These calculated values have been blurred a little, so none is exact

When F in interstitial configuration [+1] in monoclinic HfO2 is calculated with approximate r2SCAN (remark: The r2SCAN search in 96 sites also met a path whose top is at only about 1.8 eV; At the highest saddle the closed shell isn't the lowest electronic state; If the spin changes on the way, to 2 unpaired electrons, the barrier in r2SCAN could be as low as 1.86 eV; If the spin changes on the way, to 2 unpaired electrons, the barrier in HSE06 could be as low as 2.31 eV), the activation energy for migration (within the (1 0 0) plane) is 2.3 eV.
When Hf interstitial with charge +2 in MgO in Fm-3m (rock-salt, unpaired electrons: 2) is calculated with approximate r2SCAN (remark: If the spin changes on the way, to 0 unpaired electrons, the barrier in r2SCAN could be as low as 0.82 eV; If the spin changes on the way, to 0 unpaired electrons, the barrier in HSE06 could be as low as 0.78 eV), the migration barrier (in all three dimensions) is 1.55 eV.
When H interstitial in the +1 charge state in SiC (4H) is calculated with approximate HSE06, the migration enthalpy (within the (0 0 1) plane) is 0.27 eV.
When Zn interstitial with charge +2 in GaN in P63mc (wurtzite) is calculated with approximate HSE06, the migration energy (within the (0 0 1) plane) is 0.83 eV.
We ran approximate HSE06 on Hf interstitial carrying total charge +4 in rhombohedral YOF (remark: r2SCAN's barrier changed by +0.34 eV from the smaller supercell to the larger, so it may not be converged in the cell's size; In r2SCAN the search met a form with two or more host atoms on other elements' sites, 3.1 eV under the path's top; The lowest form's or the saddle's largest moves, in the smaller cell and then in HSE06, add up to over 0.8 Å, so HSE06's value is less sure) and found that its migration barrier (within the (0 0 1) plane) is 3.18 eV.
When the +1 state of vacancy-assisted N on O sites (with V_O) in hexagonal La2O3 is calculated with approximate HSE06, the diffusion barrier (within the (0 0 1) plane) is 0.62 eV.